* LaCeGeI₂ (space group P3m1): ML-r²SCAN+rVV10 estimated least direct gap 0.34 eV
* Rb₂NaSr₂InAs₂Te₂ (space group Ibam): ML-r2SCAN estimated least direct gap 1.54 eV
* RbPHS₃ (space group C2/m): ML-r2SCAN estimated least direct gap 2.62 eV
* PdTe₂Br₂ (space group C2/m): ML-HSE06+D3 estimated least direct gap 0.78 eV
* Na₃BiPu₂Te₆ (space group C2/m): ML-r2SCAN estimated least direct gap 0.88 eV
* Cd₂La₈Cr₅Ti₅O₃₀ (space group P1̄): ML-r²SCAN+U estimated least direct gap 0.77 eV
* K₂Ta₂OSeF₈ (space group P4/n): ML-r²SCANh estimated least direct gap 4.38 eV
* C₁₇H₁₂BrFPu₂O₂ (space group P1̄): ML-HSE06 estimated least direct gap 2.88 eV
* TiC₆O₄N₆H₄ (space group P2₁/c): ML-HSE06 estimated least direct gap 3.69 eV
* Mg₃GaNd₅Si₂O₁₆ (space group P1): ML-r2SCAN (remark: 4f levels left out) estimated least direct gap 5.00 eV
* ScTa₃N₆ (space group P2₁/m): ML-HSEsol estimated least direct gap 1.31 eV
* SnTiS₃ (space group Pnma): ML-HSE06 estimated least direct gap 0.84 eV